# ML estimates (not first-principles results)

| crystal | space group | method | result |
|---|---|---|---|
| SiAs4S8 | F-43m | ML-DFT-r2SCAN | electronic polarizability volume 49.1 Å³ per formula unit |
| KDyTe2 | R-3m | ML-r2SCAN+rVV10 and r2SCAN | frequency of the strongest IR mode 114 cm-1 |